This document contains no calculations or measurements, only machine-learned estimates of what each named method would give. Some random noise has been added.

For the defect in Ge (Fd-3m) made by adding an extra F atom between lattice sites to the vacancy-dopant cluster P2V, the trap binding energy (last interstitial only, all species neutral, positive if trapped) expected from surrogate HSE06 is about 1.93 eV.
Question: For substitutional Al on the Ge site directly beside the Cd-on-Ge substitution in germanium, what is the neutral-pair binding energy in surrogate HSE06? Answer: 0.20 eV.
What does surrogate HSE06 give for the binding energy (separated minus paired, all defects neutral) of the 1NN complex of a single Sc interstitial with Y substituting for Si in SiGe? about 2.70 eV.
With the surrogate HSE06 functional, the defect-pair binding energy for the nearest-neighbour configuration of an extra Ta atom between lattice sites and substitutional Ta on the Si site in SiGe (remark: all defects neutral) works out to 1.44 eV.
For a pair of adjacent defects in SiGe, ordered as zinc blende (the real alloy is random) comprising the Hf interstitial and a single Cr atom replacing Ge (remark: all defects neutral), the surrogate HSE06 defect-defect binding energy is 2.2 eV.
The surrogate HSE06 pair stabilization energy (energy saved by combining two neutral defects into a neutral complex) for one Ru atom in place of a host Ge atom and substitutional Sr on the Si site side by side in SiGe (F-43m) is 2.2 eV.
Modelling W occupying one Si site immediately neighbouring a single vanadium interstitial in SiGe, ordered as zinc blende (the real alloy is random) with surrogate HSE06, one finds that the association energy (energy released on pairing, with all species neutral) is about 2.3 eV.
Checked the surrogate HSE06 pair binding strength (energy by which the neutral pair lies below its separate neutral constituents) for a pair of adjacent defects in Si comprising substitutional Fe and a substitutional Cd atom and got about 0.5 eV.
For one Ti atom in an interstitial position bound to a vacant site bordered by four Ge in substitutional positions in Si (remark: all defects neutral), the stepwise interstitial binding energy expected from surrogate HSE06 is 2.7 eV.
Turning to a single C interstitial in the first coordination shell of an interstitial B atom in SiGe, ordered as zinc blende (the real alloy is random), the surrogate HSE06 pairing energy (isolated neutral defects minus neutral pair, positive if bound) amounts to 2.4 eV.
